Surrogate-model predictions

According to surrogate r2SCAN+rVV10, a film of Pnma Ni2Si(100) on Pm-3n Mo3Ga(110) has a work of interfacial separation of 4.49 J/m2.
At the surrogate r2SCAN+rVV10 level, a film of I4/m Nb5Te4(110) on P-3m1 Ag2F(10-10) shows a work of interfacial separation of 1.06 J/m2.